Learned estimates of DFT results for real and hypothetical materials (not calculations)

ML-PBEsol run on monoclinic NaEr2Zr2AgF16 [No. 15] finished: formation energy = -3.59 eV/atom
ML-r²SCAN+rVV10 run on a-Se73Ge16Si11 (remark: a learned potential made the glass) finished: formation energy = -0.22 eV/atom
ML-r²SCAN+U run on (010) triclinic ordered NaGdSn0.25Ge1.75Te0.75S5.25 surface [No. 2] finished: surface energy = 0.33 J/m2
ML-r²SCAN+D3 run on a-S42Se33As25 (remark: a learned potential made the glass) finished: estimated gap without tail states = 1.87 eV
ML-HSE06 run on monoclinic LaYSiS5 [No. 14] finished: estimated band gap = 3.13 eV
ML-r²SCAN+rVV10 run on cubic TaN(100) deposited on monoclinic ScNbO4(010) (remark: this method failed a lab check) finished: work of separation = 1.74 J/m²
ML-r2SCAN run on amorphous Al50Si38Y12 oxide (remark: a learned potential made the glass) finished: estimated gap with tail states = 4.50 eV
ML-r2SCAN run on (001) orthorhombic W2BeB surface [No. 38] finished: surface energy = 3.43 J/m2
ML-r2SCAN run on Gd4Tm8Ga2SbS6 [Cmcm], (011) surface finished: work function = 3.13 eV
ML-r2SCAN run on monoclinic ordered Sr1.5Ca0.5NCl [No. 8] finished: static dielectric constant = 14.3
ML-r2SCAN run on (001) tetragonal AlZn11Ni3Pd8 surface [No. 99] finished: surface energy = 1.41 J/m2
ML-r²SCAN with HSE06 band edges run on V2Ga5/Cd2SeTe(001) stack (remark: this method failed a lab check) finished: electron barrier = 0.01 eV
ML-r²SCAN+rVV10 run on a-Si0.93Zr0.07ON0.67 (remark: a learned potential made the glass) finished: Young's modulus = 137 GPa
ML-r2SCAN run on monoclinic ordered BaVI0.5Cl0.5O3 [No. 5], one vanadium and one barium atom with their lattice sites swapped, charge: 0 finished: energy to exchange two nearby atoms = 5.33 eV
ML-r2SCAN run on tetragonal Y7Si2SnPd2Au [No. 123] finished: estimated band gap = 0.00 eV
ML-r2SCAN run on tetragonal Ag2AuNbTe4 [No. 111] finished: bulk modulus = 22.5 GPa